Learned estimates of DFT results for known or invented materials (not calculations):

Formula, Symmetry, Method, Electron effective mass [m_e]
C24H10N2Na2O18Zn4, C2/m, ML-r2SCAN+rVV10, 12.0